Neural-network predictions for materials that may not exist

ML-r2SCAN with HSE06 band edges predicts that the Zr3In–CdS(000-1) interface (remark: this method failed a lab check) has a Schottky barrier height for electrons of 0.20 eV.
ML-r²SCAN predicts that YRh on β-Ga2O3(100) has an interfacial energy per unit area (γ_int) of -3.26 J/m².
ML-r2SCAN with hybrid band edges predicts that amorphous AlInO3 on 4H-SiC (remark: a learned potential made the glass; this method failed a lab check) has an electron injection barrier of -1.37 eV.
ML-r2SCAN+rVV10 gives the (013) surface of BeSiNP (I212121) a surface energy γ of 2.08 J/m².
ML-HSE gives O28 Ta4 Tc1 Y11 (P1, #1) an electronic part of the relative permittivity (ε_el) of 4.11.
ML-r²SCAN gives H6 K5 Na1 (C2/m, #12) an electron band mass of 0.59 mₑ.
ML-GGA-PBEsol predicts that Al1 C16 Hf16 Pt3 (C2, #5) has a predicted E_gap of 0.00 eV.
ML-r²SCAN predicts that a dilute Cu solute in Pd (Fm-3m) has an E_sol relative to the pure solute element of -0.19 eV.
ML-r2SCAN+rVV10 predicts that a bilayer of PdSeO3 (remark: this method failed a lab check) has a separation energy per unit area of 0.408 J/m².
ML-r2SCAN+rVV10 on a learned potential's paths gives Cl vacancy diffusion in Cl2 I1 In1 Sn1 (P1, #1) (ion charge: -1, path: the easiest) a migration barrier of 0.38 eV.
ML-r²SCAN gives Pd2GaAl2 (P3m1) a shear modulus G of 66 GPa.
ML-r2SCAN+rVV10 predicts that dilute-limit As incorporation in In (R-3m, #166) has an E_sol relative to the pure solute element of 0.37 eV.
ML-r²SCAN gives La3 Ni7 Zn2 (R-3m, #166) an E_form of -0.28 eV atom⁻¹.
ML-HSE gives B14 Hf2 In11 O42 Tl1 (R-3, #148) an electronic part of the relative permittivity (ε_el) of 3.38.
ML-r²SCAN predicts that the (10-14) surface of MgPdO3 (R-3) (from the bulk band edges) has an E_vac − E_VBM of 7.42 eV.
ML-r2SCAN+U and HSE06 gives Er6Se2S4O3 (P-1) an electronic part of the relative permittivity (ε_el) of 5.50.